| crystal | method | VBM of Mg$_{3}$P$_{2}$ relative to YAlO$_{3}$ [eV] |
|---|---|---|
| Mg$_{3}$P$_{2}$(110)/YAlO$_{3}$(100) junction | ML-r²SCAN+rVV10 with HSE06 band edges | 3.18 |